Estimates, from a fitted model

For each compound: ML-estimated band-gap energy [eV]; ML-estimated volume modulus [GPa]
Ba₂As₁.₁Bi₀.₉Se₅, 1.22 36.4
Ba₃In₂P₄S₁₆, 3.12 28.0
Fe₁.₉₄Eu₀.₀₆BP₃O₁₂, 3.39 68
CsLaTi₃O₈ (R3̄, rhombohedral), 3.27 101
Cu4Bi7S16, 0.63 44.4
PrBiP2O8, 4.41 92
Sn2SbSe1.1S0.9I3, 1.55 20.8
AsSeBr, 2.02 17.0
Cs₂BaS₂, 3.80 21.0
CuRh₂O₃.₇Te₀.₃, 0.96 166
Er0.03Sm1.97O3, 4.89 143
GeNF, 4.24 65
CsHSO3.2N0.8, 6.31 18.6
Fe₂Mn₃O₈, 1.36 157
SmOSbSe₂, 0.86 62
BeCdSi₂As₄, 1.85 79
Cs₂Zn₃Se₄, 3.19 26.3
Nb₀.₇₁O₆Pb₂Sc₁.₂₉, 3.36 110
Pb2Rh0.2Ti3.8O9F2, 2.95 113
Cs₂NaCoCl₆, 2.80 20.6
Rb₂PtI₄, 1.43 10.2
MnB₂O₄, 5.53 193
Cs₀.₄Rb₀.₆GdS₂, 3.71 43.6
AgHgP₀.₈Ru₀.₂O₄, 2.53 80
Sr₂.₈₅Ca₀.₁₅AsCl₃ (Pm3̄m, cubic), 2.90 34.7
Pb₃AsN₄I, 1.62 43.8
Cs₁.₂Rb₀.₈NaYBr₆, 5.20 14.2
AgAlS₁.₇Te₀.₃, 2.95 63
Ba₂TeS₅, 2.18 35.0
SnGeSe₃ (R3̄, rhombohedral), 1.47 21.6
Ca₀.₀₇Mg₀.₉₃O, 7.45 158
Cs₄HSe₃.₉₆HgS₀.₀₄O₀.₅, 1.77 15.0